Surrogate-model predictions

We ran ML-estimated r²SCAN+rVV10 on Cmcm ZrGe2(010) on Pm-3m HfIr3(110) and found that its work of separation is 5.18 J/m^2.